A fitted model's guesses for possibly hypothetical materials

With ML-DFT (r2SCAN), we obtain for the (10-1) surface of Hf₂NO₅Ta (P2₁/c) a surface formation energy of 1.48 J/m2. Calculations on the Tl(0001)–CaSnO₃(001) interface with ML-r2SCAN+rVV10 (remark: this method failed a lab check) yield an interface separation energy of 0.77 J/m2. Calculations on AlCa₂O₆Pt (Pn-3) with ML-DFT (r2SCAN) yield a shear modulus of 85 GPa. Calculations on the (131) surface of AlBaY (Cmcm) with an ML model of the study of adsorption in HSE06+D4 (starting from r2SCAN's structures) yield an O adsorption energy (HSE06+D4) of -3.10 eV. With ML-DFT (r2SCAN), we obtain for the (310) surface of MgCd (P4/mmm) an E_vac − E_F of 3.81 eV. Calculations on a dilute solid solution of gold in zirconium (P6₃/mmc) with ML-DFT (r2SCAN) yield a solution energy referenced to the solute's elemental chemical potential of -0.70 eV. Calculations on the (11-20) surface of CaC2O2N2 (R3c) (from the bulk band edges) with ML-hybrid DFT (HSE06) yield an ionization potential (IP) of 6.57 eV. With an ML model of a learned potential, we obtain for Ta₀.₄₉Al₀.₄₅Sr₀.₀₆O₁.₃₅₄N₀.₄₀₄ glass a ρ_mass of 5.87 g/cm3. With ML-r2SCAN+U, we obtain for CrLaO₈P₂ (P-3m1) an effective mass of holes of 4.5 m₀. With ML-DFT (r2SCAN), we obtain for gold in aluminum at 400 K a segregation free energy at grain boundaries (ΔF_seg) of -0.47 eV. With ML-DFT (r2SCAN), we obtain for Ca₃Pd₄Sb₄ (Immm) a bulk elastic modulus of 78 GPa. With an ML model of a learned potential, we obtain for Ga₂₇Ge₇Te₁₉Se₄₇ glass a ρ_mass of 4.74 g/cm3.